Compound	Space group	Case	Functional	Remark	Result
amorphous Sb11In8Ge10Se71	-	-	ML-r2SCAN+rVV10	a learned potential made the glass	elastic modulus (E) 18.3 GPa
AgAuSe₄SnSr	C2, No. 5	-	ML-r2SCAN+rVV10	-	valence-band hole effective mass 0.41 m₀
C6H4O2NCl	P-1	-	ML-HSE06	-	electronic part of the relative permittivity (εel) 3.02
Ag	P6₃/mmc, No. 194	Sc in dilute solid solution	ML-r2SCAN	-	solution energy referenced to the solute's elemental chemical potential -0.44 eV
CrIn₂O₆V	R3, No. 146	-	ML-HSE06	-	estimated E_gap 2.74 eV
ZnTiGeO5	Pnma	-	ML-r2SCAN	without LO-TO splitting	top zone-centre optical mode 928 cm⁻¹
LaSi on diamond(001)	-	-	ML-r2SCAN	-	areal energy density of the interface 3.58 J m-2
amorphous Si7S93	-	-	ML-r2SCAN with HSE06's shift	a learned potential made the glass; this method failed a lab check	estimated Tauc optical gap 2.55 eV
β-Al1.25Ga0.75O3/β-Al0.75In0.25GaO3 on β-Al0.5In0.5GaO3(010)	-	-	an ML model of a dielectric-dependent hybrid + SOC	this method failed a lab check	CBM of β-Al₀.₇₅In₀.₂₅GaO₃ relative to β-Al₁.₂₅Ga₀.₇₅O₃ -0.68 eV
Au₄InMg₅(001) surface	P4/mmm, No. 123	-	ML-r2SCAN	-	work function 4.16 eV
Ti	P6₃/mmc, No. 194	Al in dilute solid solution	ML-r2SCAN	-	solution energy referenced to the solute's elemental chemical potential -1.01 eV
ZnPTe₃ (2L)	-	-	ML-r2SCAN+rVV10	this method failed a lab check	separation work 0.284 J m-2
C₁₃H₂₂B₂N₂Zn	P1̄, No. 2	-	ML-r2SCAN+rVV10	-	formation energy from the elements -0.11 eV/atom
Li2Ta7Ag21O29	P2/c	-	ML-r2SCANh	without LO-TO splitting	top zone-centre optical mode 819 cm⁻¹
MgSTe (Te fraction 0.125)/Ge heterojunction, strained to InP (110)	-	-	ML-HSE06 + SOC	this method failed a lab check	VBM of MgS₀.₈₇₅Te₀.₁₂₅ relative to Ge -2.13 eV
BBa₂BiO₆(112̄) surface	P1̄, No. 2	-	ML-r2SCAN	-	γ_surf 0.66 J m-2
NaAcP4O12	C2/c	-	ML-r2SCAN	-	bulk modulus 47.5 GPa
Ba₅O₆Zn	C2/m, No. 12	vacancy-mediated oxygen self-diffusion, ion charge: -2, path: the easiest	ML-HSE06 on a learned potential's paths	-	activation energy for migration 0.55 eV
BeCaHf₂N₄	Cmcm, No. 63	-	ML-r2SCAN	-	valence-band hole effective mass 0.90 m₀
Hf₁₃N₁₆Nb₃	Pm3̄m, No. 221	neutral V_{N}, N-rich regime	ML-PBEsol	-	defect formation enthalpy ΔHf 0.34 eV
glassy Ga₀.₅₄Al₀.₃₃Y₀.₁₃O₁.₃₀₆N₀.₁₂₉	-	-	ML-r2SCAN	a learned potential made the glass	formation energy per atom -2.56 eV/atom
glassy 73.6SiO₂·15.5CaO·3.6Nb₂O₅·7.3ZrO₂	-	-	ML-r2SCAN	a learned potential made the glass	DC dielectric constant 6.48
PbHfO₃/Sr₀.₅Pb₀.₅ZrO₃ heterojunction, strained to KTaO₃ (001)	-	-	an ML model of a dielectric-dependent hybrid + SOC	this method failed a lab check	VBM of PbHfO₃ relative to Sr₀.₅Pb₀.₅ZrO₃ -0.21 eV
Sr2CaIrO6	R-3m	(01-12) surface	ML-r2SCAN	-	E_vac − E_VBM 3.86 eV
Br₂EuF	P6₃/mmc, No. 194	-	ML-r2SCAN+rVV10	-	estimated E_gap 0.00 eV
glassy 64SiO₂·14.3P₂O₅·21.7HfO₂	-	-	ML-r2SCAN+rVV10	a learned potential made the glass	elastic modulus (E) 65 GPa
Ge₆Mg₂MnO₁₈	P3̄1m, No. 162	-	ML-r2SCAN	-	bulk modulus 186 GPa
Ag(100)/monolayer GeS	-	-	ML-r2SCAN+rVV10 with HSE06 band edges	this method failed a lab check	n-type Schottky barrier 0.78 eV
ordered Hg₀.₂₅Zn₀.₇₅S	I4̄2m, No. 121	-	ML-r2SCAN+rVV10	-	elastic shear modulus 28.3 GPa
crystalline Ta₃Pb gate on amorphous HfSiO₄	-	-	ML-r2SCAN	a learned potential made the glass; this method failed a lab check	effective work function 4.21 eV
K₂O₁₂PdTe₃	R3̄m, No. 166	-	ML-HSE06	-	estimated E_gap 2.88 eV
Au₃Cu/ZnO(0001̄)	-	-	ML-r2SCAN with HSE06 band edges	this method failed a lab check	n-type Schottky barrier 0.94 eV